| Crystal | Symmetry | Case | Functional | Phonon frequency below which 50% of the heat is carried [cm^-1] |
|---|---|---|---|---|
| LiUO2(BiO3) | P2_1/c | 300 K | ML-r2SCAN | 38 |
| CaNi4O5 | Immm | at 300 K | ML-r²SCAN+U | 72 |
| ordered ZnSeS3 | C2/m | 300 K | ML-r²SCAN+rVV10 | 40 |
| YAgSn2S4 | P2/m | 300 K | ML-r2SCAN | 53 |
| Tl2Cu3As5S15 | Pmm2 | 300 K | ML-r²SCAN+rVV10 | 33 |
| CuY2B4O10 | P2_1/c | 300 K | ML-r2SCAN | 77 |
| NaMn16Ni7O48 | P422 | 300 K | ML-r²SCAN+U | 79 |
| Cu3TaTeSe3 | R3m | at 300 K | ML-r2SCAN | 31 |
| BiIn2S4 | P4/nnc | 300 K | ML-r²SCAN+rVV10 | 28 |
| Ca3O2S | P-3m1 | 300 K | ML-r²SCAN+rVV10 | 120 |
| Hf2ZnCdN4 | R-3m | 300 K | ML-r2SCAN | 80 |
| Y3WO6(SbO3) | P6_3 | 300 K | ML-r2SCAN | 46 |
| Ag4HfS4 | P-1 | 300 K | ML-r²SCAN+rVV10 | 25 |
| BeSnSb2 | I-42d | at 300 K | ML-r2SCAN | 38 |
| CoIn2Se4 | I-4 | 300 K | ML-r2SCAN | 34 |
| InF3 | C2/m | 300 K | ML-r²SCAN+rVV10 | 47 |